Task: estimate the ML-r²SCANh result for BaCa2O3 (space group P63/mmc).
Answer: total (electronic + ionic) dielectric constant 18.9

Task: estimate the ML-r²SCANh result for ordered GaBr₂.₅Cl₀.₅ (space group C2/c).
Answer: total (electronic + ionic) dielectric constant 5.08

Task: estimate the ML-r2SCAN meta-GGA result for LiNb3O8 (space group Cm).
Answer: total (electronic + ionic) dielectric constant 25.5

Task: estimate the ML-HSE06 hybrid DFT result for C₂₀H₁₅I₂NO (space group P1̄).
Answer: total (electronic + ionic) dielectric constant 4.14

Task: estimate the ML-r2SCAN meta-GGA result for Rb₂NdGa₅B₄O₁₄ (space group C2/m).
Answer: total (electronic + ionic) dielectric constant 7.7

Task: estimate the ML-r2SCAN meta-GGA result for Sr₃RaSn₄O₁₂ (space group Pm).
Answer: total (electronic + ionic) dielectric constant 17.1

Q: What does ML-r²SCAN and r²SCAN+rVV10 give for RbSe (space group Pnnm)?
A: The total (electronic + ionic) dielectric constant is 6.23.

Q: What does ML-r²SCAN and HSE06 give for MnGeO₄ (space group P6₃)?
A: The total (electronic + ionic) dielectric constant is 13.8.

Q: What does ML-r2SCAN meta-GGA give for Na2K14Pb3O14 (space group Immm)?
A: The total (electronic + ionic) dielectric constant is 9.2.

Q: What does ML-r²SCAN+U and HSE06 give for BaZnVF₇ (space group P2₁/c)?
A: The total (electronic + ionic) dielectric constant is 9.6.

Task: estimate the ML-r²SCAN+U, with PBEsol+U's ε∞ result for TeTiO₄ (space group Cmmm).
Answer: total (electronic + ionic) dielectric constant 125

Task: estimate the ML-r2SCAN meta-GGA result for GeB4O7 (space group Pmn21).
Answer: total (electronic + ionic) dielectric constant 11.5

Task: estimate the ML-r2SCAN meta-GGA result for Li₂PbThTe₄ (space group P2/m).
Answer: total (electronic + ionic) dielectric constant 36.5

Q: What does ML-r2SCAN meta-GGA give for TlRuAuF₉ (space group C2/c)?
A: The total (electronic + ionic) dielectric constant is 7.8.

Q: What does ML-r2SCAN meta-GGA give for MgCdCr4O8 (space group F-43m)?
A: The total (electronic + ionic) dielectric constant is 9.8.

Q: What does ML-r2SCAN meta-GGA give for AuScO₂ (space group R3̄m)?
A: The total (electronic + ionic) dielectric constant is 13.9.

Q: What does ML-r²SCAN+U and HSE06 give for Sr₃Au₂(SeO₃)₆ (space group R3̄c)?
A: The total (electronic + ionic) dielectric constant is 7.3.

Task: estimate the ML-r2SCAN meta-GGA result for MgAl₂SbAsSe₄ (space group R3m).
Answer: total (electronic + ionic) dielectric constant 10.1

Task: estimate the ML-PBEsol+U result for CaV₄O₉ (space group P4/n).
Answer: total (electronic + ionic) dielectric constant 8.2

Q: What does ML-r²SCAN and PBEsol+U give for Sc₄AlGaSiHgO₁₂ (space group C2)?
A: The total (electronic + ionic) dielectric constant is 16.0.

Task: estimate the ML-r²SCAN and HSE06 result for Sc₂U₃Cu₃As₂O₂₀ (space group R3m).
Answer: total (electronic + ionic) dielectric constant 14.6

Q: What does ML-r2SCAN meta-GGA give for germanium nitride (space group Fd3̄m)?
A: The total (electronic + ionic) dielectric constant is 14.7.

Q: What does ML-r²SCAN and r²SCAN+rVV10 give for Mg₅Si₃Ge₂Te₁₀Se₅ (space group P1̄)?
A: The total (electronic + ionic) dielectric constant is 9.5.

Task: estimate the ML-r2SCAN meta-GGA result for molybdenum trioxide (space group Cm).
Answer: total (electronic + ionic) dielectric constant 20.5